All results below come from a machine-learned surrogate that estimates what the named method would give; none is a calculation or measurement. Some random noise has been added.

Note on one Mo atom adsorbed on the sheet and the Ru adatom side by side in monolayer MoS2: pair binding strength (energy by which the neutral pair lies below its separate neutral constituents) with estimated HSE06 is 2.5 eV.
If estimated HSE06 is used for a single Nb interstitial paired with substitutional Te on the O site at nearest-neighbour distance in SnO, the resulting binding energy (separated minus paired, all defects neutral) is -0.3 eV.
The value we adopt for the estimated HSE06 neutral-state binding energy of TiO2 (I41/amd) with La at a site normally held by Ti sitting right next to interstitial Ru is 3.85 eV.
Within the estimated HSE06 approximation, the defect-pair binding energy for the Cl_O substitutional defect next to one H atom in an interstitial position in MgO (Fm-3m) (remark: all defects neutral) takes the value 0.44 eV.
[estimated HSE06] The binding energy (neutral pair relative to its separate neutral parts, positive if bound) for an interstitial S atom directly beside the B_Si substitutional defect in HfSiO4 is 3.3 eV.
For reference, the estimated HSE06 binding energy (neutral pair relative to its separate neutral parts, positive if bound) for Ga2O3 (C2/m) with a single Y atom replacing Ga sitting right next to a vacancy left by a missing O atom is 0.0 eV.
If estimated HSE06 is used for an interstitial N atom and an extra Pd atom between lattice sites on neighbouring sites in bulk hexagonal BN, the resulting defect-pair binding energy (all species neutral, positive for attraction) is 2.8 eV.
The entry for a pair of adjacent defects in tetragonal SrTiO3 comprising the Co interstitial and the Pd interstitial records the estimated HSE06 pair dissociation energy (energy needed to split the neutral pair into isolated neutral defects) as about 0.75 eV.
The predicted binding energy (separated minus paired, all defects neutral) for Zr substituting for Sr directly beside a single Al interstitial in SrTiO3 (I4/mcm), using estimated HSE06, is about 1.5 eV.
